# A fitted model's guesses for possibly hypothetical materials (not calculations)

Calculations on Ni₂As₂O₇ (P2₁/c) with ML-HSE06 yield an ε∞ of 3.5.
With ML-r2SCAN, we obtain for GaSiAs (P1) an ε∞ of 12.
With ML-r2SCAN, we obtain for Ba3In3Si4Ge8N21 (P-4) a r2SCAN high-frequency relative permittivity of 5.0.
Calculations on Mo₂AcCsO₈ (P-3m1) with ML-r2SCAN yield a r2SCAN high-frequency relative permittivity of 2.7.
Calculations on TaYO₄ (I4₁/a) with ML-r2SCAN yield an ε∞ of 4.2.
Calculations on Al₂Be₂SrN₄ (Cm) with ML-HSE06 yield an ε∞ of 4.5.
Calculations on Ac₂Li₂SeS₃ (R-3m) with ML-r2SCAN yield a r2SCAN high-frequency relative permittivity of 5.0.
With ML-HSE06, we obtain for ordered Mg₀.₅Zn₀.₅O (P-6m2) an ε∞ of 3.3.
With ML-r2SCAN, we obtain for Pb₂SO₄F₂ (C2/c) a r2SCAN high-frequency relative permittivity of 3.5.
With ML-HSE06, we obtain for FeTa₄MgBa₆O₁₈ (P4bm) an ε∞ of 4.2.
With ML-HSE06, we obtain for TaCdCaN₃ (Cc) an ε∞ of 5.3.
Calculations on Mg2Cd2SSe3 (C2) with ML-r2SCAN yield a r2SCAN high-frequency relative permittivity of 5.0.